Cl<sub>6</sub>CoRhTl (space group C2/c) (at a temperature of 300 K) was studied in ML-r2SCAN+U, where its median lifetime of heat-carrying phonons equals 6.5 ps.

Within ML-r2SCAN+rVV10, Fm-3m Al(111)/P6<sub>3</sub>/mmc InGaO<sub>3</sub>(11-20) is found to have a shortest interatomic distance across the interface of 1.82 Å.